Formula; Functional; Remark; Result
lanthanum scandate/Ba0.5Sr0.5HfO3 interface on a (001) PrScO3 substrate; an ML model of a dielectric-dependent hybrid with spin–orbit coupling; this method failed a lab check; valence band offset of LaScO3 with respect to Ba0.5Sr0.5HfO3 0.51 eV
β-Al0.5In0.25Ga1.25O3/β-(Al0.25Ga0.75)2O3 interface on a (001) β-Al0.25In0.25Ga1.5O3 substrate; an ML model of a dielectric-dependent hybrid with spin–orbit coupling; this method failed a lab check; valence band offset of β-Al0.5In0.25Ga1.25O3 with respect to β-Al0.5Ga1.5O3 0.02 eV
β-Al1.25In0.25Ga0.5O3/β-(Al0.75Ga0.25)2O3 interface on a (−201) β-In0.25Ga1.75O3 substrate; an ML model of a dielectric-dependent hybrid with spin–orbit coupling; this method failed a lab check; valence band offset of β-Al1.25In0.25Ga0.5O3 with respect to β-Al1.5Ga0.5O3 0.20 eV
β-AlIn0.5Ga0.5O3/β-AlIn0.25Ga0.75O3 on β-Al0.5Ga1.5O3(−201); an ML model of a dielectric-dependent hybrid with spin–orbit coupling; this method failed a lab check; valence band offset of β-AlIn0.5Ga0.5O3 with respect to β-AlIn0.25Ga0.75O3 0.32 eV
silver tantalate/NaNb0.75Sb0.25O3 interface on a (001) SrSnO3 substrate; an ML model of a dielectric-dependent hybrid with spin–orbit coupling; this method failed a lab check; valence band offset of AgTaO3 with respect to NaNb0.75Sb0.25O3 0.57 eV
KTaO3/Ba0.5Sr0.5Sn0.75Ge0.25O3 on K0.5Ag0.5TaO3(001); an ML model of a dielectric-dependent hybrid with spin–orbit coupling; this method failed a lab check; valence band offset of KTaO3 with respect to Ba0.5Sr0.5Sn0.75Ge0.25O3 0.08 eV
β-(Al0.375Ga0.625)2O3/β-(Al0.625Ga0.375)2O3 interface on a (001) β-Ga2O3 substrate; an ML model of a dielectric-dependent hybrid with spin–orbit coupling; this method failed a lab check; valence band offset of β-Al0.75Ga1.25O3 with respect to β-Al1.25Ga0.75O3 0.14 eV
LaInO3/CaSnO3 on SrHf0.5Ge0.5O3(001); an ML model of a dielectric-dependent hybrid with spin–orbit coupling; this method failed a lab check; valence band offset of LaInO3 with respect to CaSnO3 1.08 eV